Machine-learning estimates, not calculations

Calculations on a nearest-neighbor pair of W at a Ti site and Re in place of one Ti atom in anatase TiO2 with ML-predicted HSE06 (remark: shallow levels aren't counted) yield a ε(+1/0) above the valence band maximum of 3.61 eV.
With ML-estimated HSE06, we obtain for the Co_i-Mn_i pair in HfZrO4 (Pc) (an ordered alloy) (remark: shallow levels aren't counted) a location of ε(+2/+1) above the valence band edge of 3.48 eV.